Rough figures, taken from calculations and perturbed at random.

The approximate DFT (r2SCAN) value of the highest transition-state energy among solute hops for migration of the C_O–V_O pair in zircon-type hafnium silicate (-2 charge state) (remark: At the highest saddle the closed shell isn't the lowest electronic state) is 3.62 eV.
The approximate DFT (r2SCAN) prediction for the highest transition-state energy among solute hops of Re migration by the vacancy mechanism in Ir (Fm-3m, fcc, on Ir's site, paired with a vacancy of Ir) is about 3.7 eV.
Approximate DFT (r2SCAN) | migration of the As_N–V_N pair in wurtzite aluminum nitride (+1 charge state) | highest transition-state energy among solute hops | 2.99 eV
For migration of the Al_Ti–V_Ti pair in rutile titanium dioxide (-5 charge state) (remark: The guest and the vacancy have formal charges of one sign, so they may repel, and be kept together only by the definition), we find the approximate DFT (r2SCAN) highest transition-state energy among solute hops to be 1.66 eV.
Within the approximate hybrid DFT (HSE06) approximation, the highest transition-state energy among solute hops for C migration by the vacancy mechanism in TiO2 (P42/mnm, rutile, on O's site, paired with a vacancy of O, charge 0) (remark: The test that the top is a first-order saddle didn't settle) takes the value about 1.6 eV.
Note on migration of the Sc_Hf–V_Hf pair in polar orthorhombic hafnium oxide (-5 charge state) (remark: The guest and the vacancy have formal charges of one sign, so they may repel, and be kept together only by the definition; The r2SCAN search in 96 sites also met a path whose top is at only about 2.2 eV): highest transition-state energy among solute hops with approximate hybrid DFT (HSE06) is 1.50 eV.
System: migration of the Ru_Ti–V_Ti pair in hcp titanium; functional: approximate DFT (r2SCAN); highest transition-state energy among solute hops: about 0.74 eV.
Q: What is the approximate hybrid DFT (HSE06) highest transition-state energy among solute hops for In migration by the vacancy mechanism in SnO2 (P42/mnm, rutile, on Sn's site, paired with a vacancy of Sn, charge -5) (remark: r2SCAN's barrier changed by -0.46 eV from the smaller supercell to the larger, so it may not be converged in the cell's size; The guest and the vacancy have formal charges of one sign, so they may repel, and be kept together only by the definition)? A: 2.06 eV.
The approximate DFT (r2SCAN) number for the highest transition-state energy among solute hops of Y migration by the vacancy mechanism in SnO2 (P42/mnm, rutile, on Sn's site, paired with a vacancy of Sn, charge -5) (remark: r2SCAN's barrier changed by -0.40 eV from the smaller supercell to the larger, so it may not be converged in the cell's size; The guest and the vacancy have formal charges of one sign, so they may repel, and be kept together only by the definition) is 1.64 eV.
In the approximate DFT (r2SCAN) description of migration of the Ag_Co–V_Co pair in hcp cobalt, the highest transition-state energy among solute hops is 0.4 eV.
